Estimates from a network trained on simulations for real and hypothetical materials (not first-principles results):

ML-r2SCAN+rVV10 with HSE06 band edges gives a Se(La) center in CuLaMg2Se4 [Cmcm] (optimal growth conditions for forming the defect) (remark: further charges may be stable) a midgap formation energy of 1.43 eV.